Calculated results with some random noise added

crystal; symmetry; case; method; result
3C-SiC; F-43m; N on C's site next to interstitial H; approximate HSE06 hybrid DFT; transition level (+2/0) below E_c 1.39 eV
wurtzite BeO; P6₃mc; vacancy–hydrogen defect pair (V_{O}–Hᵢ); approximate HSE06 hybrid DFT; transition level (−1/−3) above E_v 8.84 eV